| Formula | Theory | Remark | Result |
|---|---|---|---|
| crystalline MoWC2 on amorphous Al2O3 | ML-DFT (r2SCAN) | a learned potential made the glass; this method failed a lab check | effective gate work function φ<sub>m</sub>,eff 4.19 eV |
| two-layer vanadium | ML-r2SCAN+rVV10 | this method failed a lab check | ideal work of separation 0.400 J m-2 |